Estimates, from a fitted model

# ML-estimated band gap [electron-volts]; ML-estimated hardness [GPa]
Mo2Cu2Ba3S2O5 (I4/mmm, #139) = 1.23 5.4
ZnErNO = 2.96 8
ZnIn2Se3.44Te0.56 = 1.74 1.9
Na0.4Ag0.6SmP2S6 = 2.38 2.3
Li3.8Na0.2GeO4 = 5.94 4.8
Zn0.7S0.75Ga0.3P0.25 = 2.78 4.2
FeSi0.9Ge0.1 (P213) = 0.16 12
InCrFe2O6 = 1.69 12
ScCu0.99Ca0.01O2 = 3.88 5.7
Cu9S4Br6O14 = 3.23 1.9
Sr3GeAs0.04Sb1.96Se8 = 1.10 1.6
HoSbPt = 0.16 5.5
Ag3Sb2Br9 = 2.50 0.54
Hg2HfO3F2 = 3.23 3.2
Y2Pb2S5 = 1.69 1.7
FeGe3Rh6Se15S = 0.73 3.9
Cd3PS4Br (P63mc) = 2.76 1.7
ScNbCu2O6 = 2.38 8.0
GaAs0.51P0.49 = 1.99 7.9
InCu0.8Zn0.2Ca0.03O2 (R-3m, #166) = 2.30 6.6
Cd0.91Hg0.09Se = 1.37 0.9
Y4S3O4 = 2.79 5.9
Cu2ZnSn0.3Si0.7S4 = 2.35 3.8
Ge2In2Te4Se = 0.84 1.3
Ga0.9866Ta0.9934S0.0198Se0.0002O4 = 4.54 12
Ir2BiSr3S9 = 1.02 2.9
IrAgGdPrO6 = 0.53 6.7
K4(HfSe5)3 = 1.90 1.4
Re2ZnPrO8 = 1.21 7.7
Tl3V3.75P1.25O14 = 2.33 3.2
Ca6Te0.02Se0.98S5 = 4.19 2.7
SnCuNa2Se4 = 1.42 1.2